A fitted model's guesses for real and hypothetical materials.

* junction between Ba0.5Ca0.5TiO3 and LaGa0.5Sc0.5O3, coherently strained to (001)-oriented AgTaO3: an ML model of a dielectric-dependent hybrid + spin-orbit coupling (remark: this method failed a lab check) VBM of Ba0.5Ca0.5TiO3 relative to LaGa0.5Sc0.5O3 0.23 eV
* β-Al1.5In0.5O3/β-Ga2O3 on β-In0.25Ga1.75O3(−201): an ML model of a dielectric-dependent hybrid + spin-orbit coupling (remark: this method failed a lab check) VBM of β-Al1.5In0.5O3 relative to β-Ga2O3 -0.14 eV
* junction between PbTi0.25Ge0.75O3 and SrZrO3, coherently strained to (001)-oriented SrTiO3: an ML model of a dielectric-dependent hybrid + spin-orbit coupling (remark: this method failed a lab check) VBM of PbTi0.25Ge0.75O3 relative to SrZrO3 1.27 eV
* La0.5Bi0.5InO3/KTa0.25Nb0.75O3 on Ba0.5Sr0.5Sn0.25Ge0.75O3(001): an ML model of a dielectric-dependent hybrid + spin-orbit coupling (remark: this method failed a lab check) VBM of La0.5Bi0.5InO3 relative to KTa0.25Nb0.75O3 0.90 eV
* junction between PbHfO3 and Sr0.5Pb0.5Hf0.5Ge0.5O3, coherently strained to (001)-oriented NdGaO3: an ML model of a dielectric-dependent hybrid + spin-orbit coupling (remark: this method failed a lab check) VBM of PbHfO3 relative to Sr0.5Pb0.5Hf0.5Ge0.5O3 0.16 eV
* BaSnO3/Sr0.5Pb0.5HfO3 on KTa0.5Nb0.5O3(001): an ML model of a dielectric-dependent hybrid + spin-orbit coupling (remark: this method failed a lab check) VBM of BaSnO3 relative to Sr0.5Pb0.5HfO3 -1.44 eV
* β-ScGaO3/β-Al0.75Ga1.25O3 on β-Al1.25In0.25Ga0.5O3(001): an ML model of a dielectric-dependent hybrid + spin-orbit coupling (remark: this method failed a lab check) VBM of β-ScGaO3 relative to β-Al0.75Ga1.25O3 0.08 eV
* junction between PbSn0.5Ti0.5O3 and Ba0.5Pb0.5SnO3, coherently strained to (001)-oriented YAl0.5Lu0.5O3: an ML model of a dielectric-dependent hybrid + spin-orbit coupling (remark: this method failed a lab check) VBM of PbSn0.5Ti0.5O3 relative to Ba0.5Pb0.5SnO3 0.72 eV
* junction between LaSc0.75In0.25O3 and K0.5Na0.5NbO3, coherently strained to (001)-oriented PrScO3: an ML model of a dielectric-dependent hybrid + spin-orbit coupling (remark: this method failed a lab check) VBM of LaSc0.75In0.25O3 relative to K0.5Na0.5NbO3 -0.23 eV
* junction between K0.5Na0.5TaO3 and CaSnO3, coherently strained to (001)-oriented SrTiO3: an ML model of a dielectric-dependent hybrid + spin-orbit coupling (remark: this method failed a lab check) VBM of K0.5Na0.5TaO3 relative to CaSnO3 0.51 eV
* NaTa0.25Sb0.75O3/PbZrO3 on KNbO3(001): an ML model of a dielectric-dependent hybrid + spin-orbit coupling (remark: this method failed a lab check) VBM of NaTa0.25Sb0.75O3 relative to PbZrO3 -1.33 eV
* junction between SrZr0.5Ti0.5O3 and PbTi0.5Ge0.5O3, coherently strained to (001)-oriented SrZr0.5Hf0.5O3: an ML model of a dielectric-dependent hybrid + spin-orbit coupling (remark: this method failed a lab check) VBM of SrZr0.5Ti0.5O3 relative to PbTi0.5Ge0.5O3 -1.03 eV
* junction between SrHf0.75Ti0.25O3 and KTaO3, coherently strained to (001)-oriented Sr0.5Pb0.5SnO3: an ML model of a dielectric-dependent hybrid + spin-orbit coupling (remark: this method failed a lab check) VBM of SrHf0.75Ti0.25O3 relative to KTaO3 -0.28 eV
* junction between β-Al0.5Ga1.5O3 and β-Al0.5In0.25Ga1.25O3, coherently strained to (001)-oriented β-Al0.75Ga1.25O3: an ML model of a dielectric-dependent hybrid + spin-orbit coupling (remark: this method failed a lab check) VBM of β-Al0.5Ga1.5O3 relative to β-Al0.5In0.25Ga1.25O3 -0.09 eV
* KTa0.5Nb0.5O3/NaTa0.5Sb0.5O3 on KSbO3(001): an ML model of a dielectric-dependent hybrid + spin-orbit coupling (remark: this method failed a lab check) VBM of KTa0.5Nb0.5O3 relative to NaTa0.5Sb0.5O3 0.43 eV
* junction between PbHfO3 and CaSnO3, coherently strained to (001)-oriented SrTiO3: an ML model of a dielectric-dependent hybrid + spin-orbit coupling (remark: this method failed a lab check) VBM of PbHfO3 relative to CaSnO3 1.63 eV